Every entry in this file is a machine-learned estimate of what the listed functional would return, not a calculated or measured result. Some random noise has been added.

For the Ir (001)/NaF (001) stack with 0.77 ML of Si between the layers (remark: this method failed a lab check: a work of adhesion's change between two substrates), the relaxed separation work (lower of the values for leaving the impurity on the film or on the substrate) expected from ML-estimated r2SCAN+rVV10 is about 0.7 J/m².
For a layer of Pb (111) on a substrate of Al-terminated Ti2AlC (0001) with 8.3 atoms of O per square nanometre sandwiched between them (remark: this method has passed no lab check, and failed one on pairs that react), the separation energy per unit area (after relaxation, impurity kept on the side that minimizes the energy) expected from ML-estimated r2SCAN+rVV10 is 0.5 J/m².
With exchange and correlation described by ML-estimated HSE06, the binding energy (positive if they attract) (between neutral defects) for Au on Hf's site next to P on Hf's site in HfSiO4 (I41/amd) is about 5.13 eV.
With ML-estimated r²SCAN, the bulk-to-interface transfer energy (dopant energy at the best interface site minus that in the semiconductor) for Se occupying one Si site at the Si (100) face beneath a layer of AuCu (relaxed from COD 9004223) (remark: an idealized interface) is about -1.5 eV.
The entry for the defect in α-Ge made by adding an interstitial W atom to a monovacancy with three B substituted in its first shell records the ML-estimated HSE06 interstitial detachment energy (cost of moving the added interstitial far from the cluster, all species neutral) as about 4.59 eV.
The ML-estimated r²SCAN functional places the dopant segregation energy (positive if the dopant prefers the semiconductor interior to every interface site) for the K/Si (100) interface with an extra vanadium atom between lattice sites (remark: an idealized interface) at about -1.1 eV.
Turning to Re (0001) on tetragonal zirconia-structured HfO2 (101) with C at a dose of 6.7e14 cm^-2 trapped beneath the film (remark: not checked against measurements), the ML-estimated r²SCAN relaxed separation work (lower of the values for leaving the impurity on the film or on the substrate) amounts to about 0.6 J/m².
According to ML-estimated HSE06, the binding energy (positive if they attract) (between neutral defects) for a cerium monovacancy adjacent to calcium substituting for cerium (V(Ce)–Ca(Ce)) in fluorite CeO2 equals -0.5 eV.
Checked the ML-estimated r²SCAN interfacial segregation energy (energy at the preferred interface site, taking the semiconductor interior as zero) for S occupying one Si site sitting between the Zr5Si3 film and the Si (111) surface (remark: an idealized interface) and got -3.1 eV.
For a system consisting of interstitial Ti at the buried interface of HfO2-covered Ge (100) (remark: an idealized interface; a learned potential made the glass), the ML-estimated r²SCAN segregation energy (energy change on moving the dopant from inside the semiconductor to its most stable interface site) is -4.4 eV.
Evaluating the interface segregation energy (referenced to the dopant inside the semiconductor, negative if the best interface site attracts it) for the B-on-Si substitution at the plane of contact between Cd and Si (111) (remark: an idealized interface) with ML-estimated r²SCAN gives -0.39 eV.
